Machine-learning estimates, not calculations

| formula | functional | remark | ideal work of separation (W_sep) [J m-2] |
|---|---|---|---|
| hexagonal manganese antimonide (10-10)/cubic cesium auride (110) junction | surrogate r²SCAN+rVV10 | this method failed a lab check: work of separation | 0.75 |
| B27-TiB(101)/rhombohedral thallium antimony telluride (11-20) junction | surrogate r²SCAN+rVV10 | this method failed a lab check: work of separation | 2.42 |
| C15 NdMg2(111)/cubic MgAu(111) junction | surrogate r²SCAN+rVV10 | - | 2.24 |
| I4/mmm K2MgH4(001) on P63/mmc WS2(0001) | surrogate r²SCAN+rVV10 | - | 0.29 |
| tetragonal iron platinum (101)/rhombohedral RbNdO2(0001) junction | surrogate r²SCAN+rVV10 | this method failed a lab check: work of separation | 0.54 |
| tetragonal ditantalum silicide (101)/cubic hafnium nitride (100) junction | surrogate r²SCAN+rVV10 | - | 3.2 |
| Fm-3m K2PdCl6(110) on P4/nmm LaOF(100) | surrogate r²SCAN+rVV10 | - | 0.44 |
| Fm-3m Co(111) on P-3m1 MgI2(01-11) | surrogate r²SCAN+rVV10 | this method failed a lab check: work of separation | 0.86 |
| monoclinic molybdenum dioxide (10-1)/tetragonal pentatantalum trisilicide (101) junction | surrogate r²SCAN+rVV10 | - | 3.28 |
| tetragonal NbPd3(101)/trigonal SrMg2N2(10-11) junction | surrogate r²SCAN+rVV10 | this method failed a lab check: work of separation | 2.89 |
| cubic rubidium oxide (111)/monoclinic tantalum pentoxide (100) junction | surrogate r²SCAN+rVV10 | - | 0.55 |
| trigonal discandium carbide (0001)/cubic CoGa(111) junction | surrogate r²SCAN+rVV10 | - | 3.44 |